Surrogate-model predictions

ML-estimated r²SCAN+rVV10 run on Ag2O3 (010) on a c-BN (100) substrate finished: work of separation per unit area = 5.2 J m-2
ML-estimated r²SCAN+rVV10 run on HfSi2 (010) on a Hf3Te2 (001) substrate finished: work of separation per unit area = 1.6 J m-2